Surrogate-model predictions

surrogate r2SCAN+rVV10 predicts that P-3m1 Sc2C(0001) deposited on Fdd2 Y3Ge5(001) has a work of separation W_sep of 2.74 J/m².
surrogate r2SCAN+rVV10 gives I4/mmm WSi2(110) deposited on Fm-3m Rh(111) a work of separation W_sep of 5.37 J/m².